# Machine-learning estimates

Calculations on Zn₃TiO₅ [Pc, #7] with ML-HSE06 yield an ion-clamped dielectric constant of 4.14.